Calculated results with some random noise added

gallium monoarsenide, S-Si pair (S<sub>As</sub>–Si<sub>As</sub>) by approximate hybrid DFT (HSE06) → binding energy of the complex (positive if bound) for E<sub>F</sub> at the CBM 0.56 eV
alpha-tin(II) oxide in P4/nmm, K-K pair (K<sub>Sn</sub>–K<sub>Sn</sub>) by approximate hybrid DFT (HSE06) → binding energy of the complex (positive if bound) for neutral pair from neutral constituents -0.33 eV
wurtzite AlN in P63mc, B on Al's site next to Y on Al's site by approximate hybrid DFT (HSE06) → binding energy of the complex (positive if bound) for (B<sub>Al</sub>–Y<sub>Al</sub>)<sup>+</sup> from B<sub>Al</sub><sup>+</sup> + Y<sub>Al</sub><sup>0</sup> 0.49 eV
alpha-quartz SiO2 in P3221, As on Si's site next to S on O's site by approximate hybrid DFT (HSE06) → binding energy of the complex (positive if bound) for neutral pair from neutral constituents 1.25 eV
gallium mononitride, gallium–nitrogen divacancy (Vac<sub>Ga</sub>–Vac<sub>N</sub>) by approximate hybrid DFT (HSE06) → binding energy of the complex (positive if bound) for neutral pair from neutral constituents 4.03 eV
beta-Ga2O3 in C2/m, Mg on Ga's site next to Zn on Ga's site by approximate hybrid DFT (HSE06) → binding energy of the complex (positive if bound) for (Mg<sub>Ga</sub>–Zn<sub>Ga</sub>)<sup>-</sup> from Mg<sub>Ga</sub><sup>-</sup> + Zn<sub>Ga</sub><sup>0</sup> 0.18 eV
ferroelectric orthorhombic hafnium(IV) oxide, C-Ta pair (C<sub>O</sub>–Ta<sub>Hf</sub>) by approximate hybrid DFT (HSE06) → binding energy of the complex (positive if bound) for (C<sub>O</sub>–Ta<sub>Hf</sub>)<sup>-</sup> from C<sub>O</sub><sup>2-</sup> + Ta<sub>Hf</sub><sup>+</sup> 1.17 eV
beta-trisilicon tetranitride in P6<sub>3</sub>/m, Si-H pair (Si<sub>N</sub>–H<sub>i</sub>) by approximate hybrid DFT (HSE06) → binding energy of the complex (positive if bound) for (Si<sub>N</sub>–H<sub>i</sub>)<sup>2+</sup> from Si<sub>N</sub><sup>+</sup> + H<sub>i</sub><sup>+</sup> -0.88 eV